These calculated values have been blurred a little, so none is exact

Within approximate HSE06, a Si atom occupying a Hf lattice site next to a Ba atom occupying a Hf lattice site in monoclinic HfO2 (remark: the host may rearrange around Ba_Hf–Si_Hf(0); the host may rearrange around Ba_Hf(0)) is found to have an association energy for Ba_{Hf}[0] + Si_{Hf}[0] -> (Ba_{Hf}-Si_{Hf})[0] (energy cost of separating the pair) of 1.98 eV.